1. monoclinic InAgTeSe (Cc, monoclinic), (33-1) surface plane, from the bulk band edges: ML-r²SCAN+rVV10 ionisation energy 5.3 eV
2. monoclinic Cs2Ru(NO)Cl5·2H2O (P21/c, monoclinic), (001) surface plane, from the bulk band edges: ML-HSE06 ionisation energy 6.6 eV
3. trigonal dilithium hexafluorozirconate, (0001) surface plane, from the bulk band edges: ML-HSE06 ionisation energy 11.4 eV
4. BaCd2(BO3)2 (P212121), (011) surface, from the bulk band edges: ML-HSE06 ionisation energy 6.3 eV